Throughout this document, values are a machine-learned model's estimates of what the named functional would produce, not calculations or measurements. Some random noise has been added.

If ML-r2SCAN+rVV10 is used for the Nb (110)-on-tetragonal zirconia-type HfO$_2$ (101) interface carrying an amount of Cl equivalent to 1/3 ML (remark: this method failed a lab check: a work of adhesion's change between two substrates), the resulting separation energy per unit area (after relaxation, impurity kept on the side that minimizes the energy) is 0.74 J m⁻².
Within the ML-r²SCAN approximation, the relaxed separation work for the NiAl (110)-on-NbN (001) interface carrying C at 8.6 atoms per nm² (remark: not checked against measurements) takes the value 1.6 J m⁻².
Property: relaxed separation energy per unit area; system: NaCl (001) coated with TiN (001), with 9.0e14 S atoms per square centimetre at the boundary (remark: not checked against measurements); ML-r²SCAN value: 0.10 J m⁻².
Estimated relaxed adhesion energy (work per area to split the interface, minimized over which surface keeps the impurity) for Tl (0001) bonded to MgB$_2$ (10$\bar{1}$1) with an amount of B equivalent to 0.88 ML in between (remark: not checked against measurements) (ML-r²SCAN): about 0.78 J m⁻².
The ML-r²SCAN number for the work of adhesion (energy per area to part the interface into relaxed surfaces, leaving the impurity where the energy is lower) of the Au (111)/ReO$_3$ (110) boundary decorated with 5.1 atoms/nm² of B (remark: not checked against measurements) is about 0.3 J m⁻².
Based on ML-r²SCAN, the relaxed separation energy per unit area for Os (0001) on β-gallia-type Ga$_2$O$_3$ (100) with 1.2e15 B atoms per square centimetre trapped beneath the film (remark: not checked against measurements) is estimated at 1.40 J m⁻².
Our ML-r2SCAN+rVV10 estimate of the relaxed adhesion energy (work per area to split the interface, minimized over which surface keeps the impurity) for the interface between Ag (001) and WSi$_2$ (001) containing 10.8 B atoms per square nanometre (remark: this method has passed no lab check, and failed one on pairs that react) is 1.7 J m⁻².
Density functional theory with ML-r²SCAN puts the work of separation after relaxation for Cr (110) bonded to Pd$_2$Si (10$\bar{1}$1) with H at a coverage of 2/3 ML in between (remark: not checked against measurements) at 1.8 J m⁻².
For Ca (111) on N-ended Ta$_2$N (11$\bar{2}$1) with H impurities at 2.9e14 cm⁻² between them (remark: this method has passed no lab check, and failed one on pairs that react), the ML-r2SCAN+rVV10 impurity-modified work of separation is 1.81 J m⁻².
With exchange and correlation described by ML-r²SCAN, the relaxed adhesion energy (work per area to split the interface, minimized over which surface keeps the impurity) for an interface holding a sheet density of 9.0e14 O atoms per cm² between Pt (001) and Sr-ended SrHfO$_3$ (101) (remark: not checked against measurements) is 1.20 J m⁻².
Next is the W (110)/TaN-ended Ta$_2$N (10$\bar{1}$1) junction incorporating B at 0.20 monolayer coverage (remark: this method has passed no lab check, and failed one on pairs that react), where ML-r2SCAN+rVV10 puts the relaxed adhesion energy (work per area to split the interface, minimized over which surface keeps the impurity) at 4.0 J m⁻².
Evaluating the relaxed film-substrate work of separation for a film of Pt (111) on O-ended PtCoO$_2$ (0001) with B impurities at 6.3e14 cm⁻² at the interface (remark: this method has passed no lab check, and failed one on pairs that react) with ML-r2SCAN+rVV10 gives 3.76 J m⁻².
Property: relaxed interfacial work of separation; system: the CuPd (110)/bixbyite-type In$_2$O$_3$ (110) interface with 5.5 atoms of N per square nanometre (remark: this method failed a lab check: a work of adhesion's change between two substrates); ML-r2SCAN+rVV10 value: 0.3 J m⁻².
[ML-r2SCAN+rVV10] The relaxed interfacial work of separation for the K (110)-on-TiSi (001) interface carrying 8.5 atoms of S per square nanometre (remark: this method has passed no lab check, and failed one on pairs that react) is about 1.04 J m⁻².
The relaxed separation work that ML-r2SCAN+rVV10 assigns to a film of Mo (110) on tetragonal zirconia-type HfO$_2$ (001) with an amount of O equivalent to 1/3 ML at the interface (remark: this method failed a lab check: a work of adhesion's change between two substrates) is 2.35 J m⁻².
The value we adopt for the ML-r2SCAN+rVV10 relaxed work of separation of a layer of In (101) on a substrate of B-ended MgB$_2$ (0001) with 1.2e15 atoms/cm² of S sandwiched between them (remark: this method has passed no lab check, and failed one on pairs that react) is about 0.91 J m⁻².
Property: film-substrate work of separation (including relaxation, with the impurity remaining on the surface where it is more stable); system: Y (0001) on HfC (001) with C at 9.3 atoms per nm² where the two meet (remark: this method has passed no lab check, and failed one on pairs that react); ML-r2SCAN+rVV10 value: 2.0 J m⁻².
